According to ML-r²SCAN+rVV10, CsYMnBi4Se3S10 (P21/c, monoclinic) has a K/G of 1.6.
At the ML-r²SCAN level, GdPd4Si4 (I41/acd, tetragonal) shows a K/G of 2.8.
According to ML-r²SCAN, SrZrSc3Mn2Al3 (R-3m) has a K/G of 1.5.
At the ML-r²SCAN level, CaV2Sn (Ama2, orthorhombic) shows a K/G of 1.6.
According to ML-r²SCAN, ScNi5 (P-421m, tetragonal) has a K/G of 2.1.
At the ML-r²SCAN level, Sr5Au2In (I4/mcm) shows a K/G of 2.2.
At the ML-r²SCAN level, BaTi(AsO4)2 (R3m) shows a K/G of 1.7.
At the ML-r²SCAN level, Sc2Zn3In3As3Rh9 (I4mm, tetragonal) shows a K/G of 2.5.